Read every value below as a machine-learned estimate of what the stated method would give, not as a calculation or measurement. Some random noise has been added.

With ML-estimated r2SCAN, the segregation energy (minimum dopant energy over interface sites minus its energy within the semiconductor) for Ga at a site normally held by Si at the interface of Sr5Ge3 on SiGe(001) (remark: an idealized interface) is -0.3 eV.
ML-estimated r2SCAN bulk-to-interface segregation energy for F at an interstitial site in the interfacial region of PdSi/SiGe(110) (remark: an idealized interface): -1.1 eV.
In this work, the segregation energy (dopant energy at the best interface site minus that inside the semiconductor) for an interstitial C atom placed at the CoSi-on-SiGe(001) interface (remark: an idealized interface) at the ML-estimated r2SCAN level is -2.2 eV.
The ML-estimated r2SCAN value of the dopant segregation energy (best interface site relative to the semiconductor interior, negative if the interface is preferred) for an interface between PtGe (MnP type) and Si(111) containing substitutional Zn on the Si site (remark: an idealized interface) is -1.80 eV.
Within the ML-estimated r2SCAN approximation, the dopant segregation energy (best interface site relative to the semiconductor interior, negative if the interface is preferred) for substitutional P sitting between the Ir2Si film and the Si(111) surface (remark: an idealized interface) takes the value about -0.7 eV.
Question: For a single P atom replacing Ge placed at the Ti-on-Ge(001) interface (remark: an idealized interface), what is the segregation energy (dopant energy at the best interface site minus that inside the semiconductor) in ML-estimated r2SCAN? Answer: -2.5 eV.
The ML-estimated r2SCAN prediction for the segregation energy (best interface site versus semiconductor bulk, negative values favour pile-up) of the Se_Si substitutional defect at the interface between NiSi2 (fluorite type) and SiGe(001) (remark: an idealized interface) is -1.36 eV.
Note that the ML-estimated r2SCAN segregation energy per dopant atom for one Bi atom in place of a host Si atom at the interface that Si(001) forms with VRh (remark: an idealized interface) is -1.2 eV.
In this work, the interface segregation energy (lowest-energy interface site minus semiconductor bulk site) for the Pt2Ge/Si(001) heterointerface hosting one Cu atom in an interstitial position (remark: an idealized interface) at the ML-estimated r2SCAN level is -2.0 eV.
According to ML-estimated r2SCAN, the interfacial dopant segregation energy for an interstitial Ru atom at the interface of PtSn on Si(110) (remark: an idealized interface) equals -2.0 eV.
